The following values are all machine-learning estimates of the named functional's results, rather than calculations or measurements. Some random noise has been added.

Applied to W at an interstitial site at the interface of Mo2B (relaxed from COD 1511240) on Ge(111) (remark: an idealized interface), ML-predicted r2SCAN gives the segregation energy (negative when the best interface site is more stable than a site inside the semiconductor) as -3.9 eV.
The predicted bulk-to-interface transfer energy (dopant energy at the best interface site minus that in the semiconductor) for an interstitial Cu atom at the interface that Ge(110) forms with Na (remark: an idealized interface), using ML-predicted r2SCAN, is -0.8 eV.
What does ML-predicted r2SCAN give for the bulk-to-interface segregation energy of an interstitial Al atom at the buried interface of HfGa3-covered Si(110) (remark: an idealized interface)? about -2.3 eV.
Estimated solute segregation energy (energy with the dopant at its preferred interface site less that with it in the semiconductor) for an extra Ni atom between lattice sites at the plane of contact between Cr and Ge(001) (remark: an idealized interface) (ML-predicted r2SCAN): -2.60 eV.
